Estimated by a model fitted to DFT

Within estimated HSE06, the Zr–Sn complex (Zr_In–Sn_Zn) in ZnGaInO₄ (P2/m, monoclinic) (alloy in an ordered configuration) is found to have a binding energy Eb (isolated defects minus complex) for Fermi energy at mid-gap of -0.44 eV. Within surrogate HSE06, the Na–vacancy complex (Naᵢ–V_O) in α-quartz SiO₂ is found to have a binding energy Eb (isolated defects minus complex) for V_O⁺² + Naᵢ⁺¹ ⇌ (V_O-Naᵢ)⁺³ of -1.63 eV. Within ML-HSE06, the S–P complex (S_O–P_Hf) in baddeleyite-type HfO₂ is found to have a binding energy Eb (isolated defects minus complex) for Fermi energy at mid-gap of 1.78 eV. Within ML-estimated HSE06, the N–Lu complex (N_O–Lu_Zr) in m-ZrO₂ is found to have a binding energy Eb (isolated defects minus complex) for neutral defects of 1.8 eV. The F–F complex (F_C–F_C) in 4H-SiC was studied in surrogate HSE06, where its binding energy Eb (isolated defects minus complex) for F_C⁰ + F_C⁰ ⇌ (F_C-F_C)⁰ equals 2.36 eV. Within ML-predicted HSE06, I on C's site next to interstitial C in C (Fd-3m) is found to have a binding energy Eb (isolated defects minus complex) for neutral defects of 5.3 eV. Within ML-HSE06, the vacancy–B complex (V_Hf–B_Zr) in ordered Hf₀.₅Zr₀.₅O₂ (Pc, monoclinic) (alloy in an ordered configuration) is found to have a binding energy Eb (isolated defects minus complex) for B_Zr⁻¹ + V_Hf⁻¹ ⇌ (B_Zr-V_Hf)⁻² of 0.78 eV. Within ML-predicted HSE06, the Zn–Cl complex (Zn_Sn–Cl_O) in rutile SnO₂ is found to have a binding energy Eb (isolated defects minus complex) for Cl_O⁺¹ + Zn_Sn⁰ ⇌ (Cl_O-Zn_Sn)⁺¹ of 1.49 eV. Within ML-predicted HSE06, the C–Y complex (Cᵢ–Y_Mo) in 2H-MoS₂ (P6₃/mmc, hexagonal) is found to have a binding energy Eb (isolated defects minus complex) for Y_Mo⁻² + Cᵢ⁺¹ ⇌ (Y_Mo-Cᵢ)⁻¹ of 1.48 eV. Within ML-HSE06, the Te–Fe complex (Te_O–Fe_Al) in corundum (Al₂O₃) is found to have a binding energy Eb (isolated defects minus complex) for Fermi energy at the valence band edge of -0.32 eV. The Bi–B complex (Bi_Si–B_Si) in zinc-blende Si₀.₅Ge₀.₅ (alloy in an ordered configuration) was studied in estimated HSE06, where its binding energy Eb (isolated defects minus complex) for Fermi energy at mid-gap equals 0.42 eV. Within ML-predicted HSE06, Cd on Al's site next to Zn on Al's site in wurtzite AlN (P63mc) is found to have a binding energy Eb (isolated defects minus complex) for neutral defects of 0.19 eV. Within ML-predicted HSE06, the Nb–Ge complex (Nb_B–Ge_B) in hexagonal BN is found to have a binding energy Eb (isolated defects minus complex) for Ge_B⁰ + Nb_B⁰ ⇌ (Ge_B-Nb_B)⁰ of 1.25 eV. The vacancy–Ca complex (V_Sr–Ca_Sr) in tetragonal TiSrO₃ was studied in surrogate HSE06, where its binding energy Eb (isolated defects minus complex) for Ca_Sr⁰ + V_Sr⁰ + h⁺ ⇌ (Ca_Sr-V_Sr)⁺¹ equals 0.15 eV. Within ML-predicted HSE06, As on Cd's site next to interstitial F in zinc-blende CdTe (F-43m) is found to have a binding energy Eb (isolated defects minus complex) for As_Cd⁺¹ + Fᵢ⁻¹ ⇌ (As_Cd-Fᵢ)⁰ of 0.54 eV. Within estimated HSE06, Na on Ti's site next to a vacancy of Ti in rutile TiO2 (P42/mnm) is found to have a binding energy Eb (isolated defects minus complex) for Fermi level at the host's own trapped hole's level of 0.91 eV.